# Surrogate-model predictions for real and hypothetical materials (not first-principles results)

formula, space group, case, theory, remark, result
amorphous Ta50Mo32Ge18 oxide, -, -, ML-r2SCAN+rVV10, a learned potential made the glass, mass per unit volume 5.90 g/cm3
hexagonal LaSeF, "P6₃/mmc, No. 194", "tin on the fluorine site, at the allowed chemical potentials that minimize its formation energy", ML-r2SCAN with HSE06 band edges, further charges may be stable, midgap formation energy 2.63 eV
CoSn₂/β-Ga₂O₃(2̄01) Schottky contact, -, -, ML-r2SCAN with HSE06 band edges, this method failed a lab check, n-type barrier height 0.52 eV
trigonal LiZrNTe, "P3m1, No. 156", (0001)-oriented surface, "ML-BEEF-vdW, on RPBE's structures", -, O adsorption energy (BEEF-vdW) 0.51 eV
Nb₃Os/BP(001) Schottky contact, -, -, ML-r2SCAN with HSE06 band edges, this method failed a lab check, n-type barrier height 0.99 eV
a-ZrO₂ with a W₃Nb overlayer, -, -, ML-r2SCAN, a learned potential made the glass; this method failed a lab check, eWF 3.97 eV
Rb3Fe2Cl9, P-3m1, (0001) surface, ML-r2SCAN+U+rVV10, -, IP 6.86 eV
orthorhombic Cd₂TiO₄, "Pnma, No. 62", -, ML-HSE06, -, predicted band-gap energy 3.64 eV